C2Hf2Nb in #74 was studied in ML-DFT (r2SCAN), where its bulk modulus B equals 201 GPa.